# ML estimates (not simulated directly)

BaP4Te2 (Pnma), Ba and P on each other's sites, charge: 0 | ML-r2SCAN | energy to exchange two nearby atoms 3.81 eV
Ba3H12Mg2Rb2 (C2/m) | ML-r2SCAN | shear modulus 19.2 GPa
interface between Re(0001) and KBr(110) (rock salt structure) | ML-r2SCAN+rVV10 with HSE06 band edges | electron barrier 2.06 eV
CdCu2Se3SnTe (Cm), chromium substituting for tin (CrSn), under the most favorable growth conditions for the defect | ML-r2SCAN+rVV10 with HSE06 band edges (remark: further charges may be stable) | formation energy with Fermi level in mid gap 1.24 eV
Fm-3m RbI(100) on Fm-3m CeO2(110) | ML-r2SCAN+rVV10 (remark: this method failed a lab check) | work of separation 0.42 J/m²
NaRb2S4Ta (P-1) | ML-r2SCAN | electronic permittivity by r2SCAN 3.48
Y3TiTe4 (Pmn21) | ML-r2SCAN | estimated band gap 0.00 eV
interface between Sr(111) and CoSi2(110) (fluorite structure) | ML-r2SCAN+rVV10 (remark: this method failed a lab check) | work of separation 2.36 J/m²
junction between AlAs0.5Sb0.5 and In0.875Al0.125As0.25P0.75, pseudomorphic on InP(110) | ML-HSE06+SOC (remark: this method failed a lab check) | electron barrier from the first layer into the second -0.52 eV
CaFe2AlON3 (P63mc), temperature: 300 | ML-r2SCAN | mean lattice thermal conductivity with one isotope of each element at 300 K by the Boltzmann equation in r2SCAN 24.3 W/(m K)
Cu8O8Pb3Zn (P2) | ML-r2SCAN+U, with HSE06's ε∞ | static dielectric constant 12.6
O-terminated diamond(100)/Ga interface | ML-r2SCAN | interface energy -2.71 J/m²
a-SiO2/NbO_x/a-HfO2 | ML-r2SCAN (remark: a learned potential made the glass; this method failed a lab check; the HfO2 is largely crystalline) | threshold shift -0.238 V
ordered FrI0.5Cl0.5 (R-3m) | ML-r2SCAN+rVV10 | mean electron effective mass 0.35 m_e
CeIn4Ir4La(001) (P4/mmm) | ML-r2SCAN | surface energy 1.01 J/m2
SnLa2S4 (Pnma), (100) surface | ML-r2SCAN+rVV10 | ionization energy 5.25 eV
junction between In0.5Ga0.5As and AlAs0.5625Sb0.4375, pseudomorphic on GaSb(001) | ML-HSE06+SOC (remark: this method failed a lab check) | hole barrier from the first layer into the second 0.16 eV
C2CaO6Sn (Pc) | ML-HSE06 | electronic permittivity 3.01
MoN on InAlAs2(001) | ML-r2SCAN with HSE06 band edges (remark: this method failed a lab check) | electron barrier 0.61 eV
amorphous Al60Si28La12 oxide | ML-r2SCAN (remark: a learned potential made the glass) | static dielectric constant 8.9
a-Zn0.49Sn0.34Y0.17Ox | ML-r2SCAN+rVV10 (remark: a learned potential made the glass) | Young's modulus 112 GPa
a-Hf-Si-Al-O-N (cation ratio Hf:Si:Al = 56:41:3, N/(N+O) = 0.43) | ML-r2SCAN+rVV10 (remark: a learned potential made the glass) | density 7.04 g/cm³
CCo2Sn2Y2 (C2/m) | ML-PBEsol | bulk modulus 107 GPa
Ge2SiO6 (C2/c), Al on Ge's site, in the growth that favours it most | ML-r2SCAN with HSE06 band edges (remark: further charges may be stable) | formation energy with Fermi level in mid gap 0.76 eV
HgZnAs4 (P1), interstitial Zn, in the growth that favours it most | ML-r2SCAN+rVV10 with HSE06 band edges (remark: further charges may be stable) | formation energy with Fermi level in mid gap 1.69 eV
HfK3La3S8 (R-3m) | ML-HSE06 | estimated band gap 3.13 eV
O8Ti3Zn2 (P-1), titanium vacancy diffusion, ion charge: 3, path: the easiest | ML-HSE06 on a learned potential's paths | migration barrier 1.71 eV
cubic GaAs(110)/cubic PbSe(110) | ML-r2SCAN+rVV10 (remark: this method failed a lab check) | work of separation 0.60 J/m²
MnO6SiTe(01-11) (P321) | ML-r2SCAN | ionization energy 5.83 eV
amorphous titanium tellurium oxide (Te/(Ti+Te) = 0.11) | ML-r2SCAN (remark: a learned potential made the glass) | static dielectric constant 30.3
Se2Ta3 (Aem2) | ML-r2SCAN (remark: without LO-TO splitting) | highest zone-center phonon frequency 279 cm-1
junction between PbSnO3 and BiScO3, pseudomorphic on LaScO3(001) | an ML model of a dielectric-dependent hybrid+SOC (remark: this method failed a lab check) | hole barrier from the first layer into the second -0.18 eV